Neural-network predictions.

| Crystal | Symmetry | Method | Bulk resistivity at room temperature [micro-ohm cm] |
|---|---|---|---|
| PrIrCd | P-62m, #189 | ML-r²SCAN | 47 |